Estimated by a model fitted to DFT

| Formula | Functional | Remark | Result |
|---|---|---|---|
| Ir3Ge7(110)/Hf5Te4(100) interface | ML-predicted r2SCAN+rVV10 | - | separation work 1.3 J m-2 |
| PdSe2(001)/SrHBr(001) interface | ML-predicted r2SCAN+rVV10 | - | separation work 0.4 J m-2 |
| Au(111) coating on Na2O(111) | ML-predicted r2SCAN+rVV10 | this method failed a lab check: a work of adhesion's change between two substrates | ideal work of separation (W_sep) 0.7 J m-2 |
| Hf2S(0001)/LaCu2(0001) interface | ML-predicted r2SCAN+rVV10 | - | separation work 3.6 J m-2 |
| Pnma SrCaSn(001) on F-43m ZnTe(111)B | ML-predicted r2SCAN+rVV10 | - | separation work 1 J m-2 |
| AlInAs2(100) [zincblende (110)]/Th2N2Te(103) interface | ML-predicted r2SCAN+rVV10 | - | separation work 0.9 J m-2 |
| Mg(0001) coating on MoN-terminated MoN(11−20) | ML-predicted r2SCAN+rVV10 | this method has passed no lab check, and failed one on pairs that react | ideal work of separation (W_sep) 2.3 J m-2 |
| Ge3N4(10-10)/ZnRh2O4(110) interface | ML-predicted r2SCAN+rVV10 | - | separation work 2.4 J m-2 |
| P4/mmm TiAl(001) on R-3m BaGeF6(11-20) | ML-predicted r2SCAN+rVV10 | this method failed a lab check: work of separation | separation work 1 J m-2 |
| MnBi(10-10)/cubic CuI(100) interface | ML-predicted r2SCAN+rVV10 | this method failed a lab check: work of separation | separation work 0.9 J m-2 |
| NbAs(001)/CdBr2(0001) interface | ML-predicted r2SCAN+rVV10 | this method failed a lab check: work of separation | separation work 1.1 J m-2 |
| CoSn2(110)/VIr3(111) interface | ML-predicted r2SCAN+rVV10 | - | separation work 3.3 J m-2 |
| CuAu(101)/Ca2AsI(10-14) interface | ML-predicted r2SCAN+rVV10 | this method failed a lab check: work of separation | separation work 1.2 J m-2 |
| NiFe2O4(100) [spinel (110)]/CsGeI3(11-20) interface | ML-predicted r2SCAN+rVV10 | - | separation work 0.6 J m-2 |
| CoPt(001)/AlB2-type YSi2(11-20) interface | ML-predicted r2SCAN+rVV10 | - | separation work 3.9 J m-2 |
| R-3 BaSnF6(01-12) on P41212 TeO2(100) | ML-predicted r2SCAN+rVV10 | - | separation work 0.4 J m-2 |
| NbAs(001)/Nb(110) interface | ML-predicted r2SCAN+rVV10 | - | separation work 4.8 J m-2 |
| VB(001)/NdMg2(111) interface | ML-predicted r2SCAN+rVV10 | - | separation work 3.1 J m-2 |
| TbMg(110)/YAg(100) interface | ML-predicted r2SCAN+rVV10 | - | separation work 2 J m-2 |
| Cr3Si(100)/Pa(101) interface | ML-predicted r2SCAN+rVV10 | - | separation work 4.4 J m-2 |
| YP(100)/Zr(0001) interface | ML-predicted r2SCAN+rVV10 | - | separation work 2.4 J m-2 |
| Hf3Al3C5(0001)/ZrTe2(0001) interface | ML-predicted r2SCAN+rVV10 | - | separation work 1.2 J m-2 |
| Pbcn Rh2S3(001) on P-3m1 TiS2(0001) | ML-predicted r2SCAN+rVV10 | - | separation work 0.4 J m-2 |